Estimates from a network trained on simulations for known or invented materials:

AgZn(CO3)(OH) (space group Pc, No. 7) (absolute temperature 300 K) was studied in ML-DFT (r2SCAN), where its median free path of the heat carriers equals 6.4 nm.
Mg2GaRuO6 (space group R3) (at 300 K) was studied in ML-DFT (r2SCAN), where its median free path of the heat carriers equals 57 nm.
Within ML-r2SCAN+rVV10, Cd3In2Se6 (space group R3, No. 146) (absolute temperature 300 K) is found to have a median free path of the heat carriers of 80 nm.
SrFe3S4 (space group R3m) (at 300 K) was studied in ML-DFT (r2SCAN), where its median free path of the heat carriers equals 5.3 nm.
MnSb2SeS3 (space group P1) (at 300 K) was studied in ML-r2SCAN+rVV10, where its median free path of the heat carriers equals 16.9 nm.
Within ML-r2SCAN+rVV10, CrHfLaP2S9 (space group P2_1, No. 4) (absolute temperature 300 K) is found to have a median free path of the heat carriers of 39 nm.
Ba4Bi3NaO (space group I4/mcm, No. 140) (absolute temperature 300 K) was studied in ML-r2SCAN+rVV10, where its median free path of the heat carriers equals 23.3 nm.
Within ML-DFT (r2SCAN), La2O7Zr2 (space group P4_2/nnm, No. 134) (absolute temperature 300 K) is found to have a median free path of the heat carriers of 20.6 nm.